Within ML-PBEsol + SOC, rhombohedral Ir$_{4}$Ni (space group #166) is found to have a bulk resistivity at room temperature of 8.3 μΩ-cm.
Within ML-r2SCAN, the a-SiO$_{2}$/a-HfO$_{2}$ interface with La–Eu oxide interlayer (cation ratio 50:50) (remark: a learned potential made the glass; this method failed a lab check; the HfO2 is largely crystalline) is found to have a Vth change of -0.540 V.